Nb2 O14 Se3 (room temperature) — ML-estimated band gap energy: 3.91 eV